formula; theory; remark; effective work function [eV]
largely disordered SrTa/HfO2 gate stack, with 4.5 O/nm² at the interface; ML-r2SCAN; "a learned potential made the glass; this method failed a lab check"; 3.3
IrOs/SiO2 gate stack; ML-r2SCAN; "a learned potential made the glass; this method failed a lab check"; 4.7
BiPt/HfO2 gate stack; ML-r2SCAN; "a learned potential made the glass; this method failed a lab check"; 4.3
crystalline Nb3MoN4 on amorphous SiO2; ML-r2SCAN; "a learned potential made the glass; this method failed a lab check"; 3.8